Rough figures, taken from calculations and perturbed at random

approximate HSE06 gives the 1NN complex of Fe at a site normally held by Ga with substitutional Li on the Ga site in monoclinic Ga2O3 a transition level above valence band (+1/0) of 1.22 eV.

approximate HSE06 gives Cl on C's site next to P on C's site in 4H-SiC (space group P63mc) a complex binding energy for total charge +1 of -0.31 eV.